Estimates, from a fitted model

compound | ML-estimated volume per atom V₀ [Å³]
Na2MnSn2Zr6N12: 12.26
KAsSeO₄F₂: 15.19
Bi₅C₂Br₉ (P2₁/c): 31.2
RbC₉.₉₁S₀.₀₉: 12.27
BiMn₀.₆₆Ba₀.₃₄S₃: 23.9
Ba₂CaZnAl₂F₁₄: 12.95
GdAlP4O12: 13.07
Sr₃Bi₄N₄O₁₉: 14.45
C₄Se₃Cl₄ (P-1): 22.4
SrSn₂: 32.0
Ba₈Zn₃GeSb₈: 35.3
Yb₅Pr: 40.2
CdH8C4Br2O2: 12.50
BaTl₂O₄ (Pnma): 15.61
BaTa₆S₈: 19.76
OIH₃: 16.07
LaSnAg: 26.3
K3FeF6: 16.42
PtS₂O₈: 12.97
LaFe₂: 18.41
Mg₂Ti: 20.6
GeH₇C₂Cl₃Ni₂: 13.32
Mn₃O₁₂Pt₄Sr: 11.21
Cr₀.₁₁Sb₁.₈₉Se₃: 26.8
Li2Cu2S1.8Te1.2O12: 11.51
LiRb₂ScO₃: 17.04
H₂Mn₄Mo₂O₂₃Te₆: 13.74
La(PF₆)F₂: 14.69
RbLi3GeO4: 12.45
Li₂CuMnO₄: 8.97
Ca₅Si₃H: 24.0
PrGeP3: 21.4